Estimates, from a fitted model

# ML-estimated band gap E_g [eV]; ML-estimated bulk modulus B [GPa]
Rb2SrSnO4 is 3.9 75
Na0.7Ag0.3YS2 is 2.9 56
V3Bi(BaO4)3 is 2.7 62
Ca2SnSe4 [P21/m] is 1.7 34.5
Ba2ZrCu2Se5 is 1.1 49.6
LiH5C2Se is 3.8 10.4
Fe3Lu5O12 is 2.3 160
AgNa2AsSe4 is 1.7 25.2
SrTa2V4Pb3O19 is 2.5 71
GeSe5Tm2 is 1.4 57
Sr2.63La0.37Ge0.42Sb2.58Se8 is 1.1 35.3
La2Ag2AsSbO2 is 0.78 82
CuWS4 is 1.4 31.2
BaYGe4N7 is 3.5 146
Ca0.2Sn0.8S is 1.2 43.4
Ba3ClSe7 is 1.8 31.4
RbV(ZnSe2)2 is 1.5 25.8
Rb0.02Na1.98CdSi [P6_3/mmc] is 0.65 29.5
Fe0.25Ga1.75O3 is 3.5 202
Cs6Li3AlSb4 is 1.1 16.5
Y0.7InAg1.75Sb5.05Se11 is 1.0 37.2
Ta1.2Sb1.8Y7O18 is 4.5 153
CsAg2SeO4.38S1.62 is 3.2 26.7
RuAg(MoO4)2 is 1.5 109
ZnS0.03O0.97 is 3.2 138
Zn4Bi6Se13 is 0.79 38.7
LiZnCO3F is 6.3 80
In0.08Ga0.92As is 1.3 72
Ga3Te1.97Se1.03 is 1.6 34.4
CaSc2Si2O8 is 6.3 134
KAlS2 is 4.5 26.9
MnZrSe3 is 1.1 44.0